# Neural-network predictions (not calculations)

Within ML-r2SCAN+rVV10, amorphous Si67Zr33 oxynitride with 53% N (remark: a learned potential made the glass) is found to have an elastic modulus (E) of 147 GPa.
a-B0.48Si0.47La0.05OxNy (N/(N+O) = 0.38) was studied in ML-r2SCAN+rVV10 (remark: a learned potential made the glass), where its elastic modulus (E) equals 86 GPa.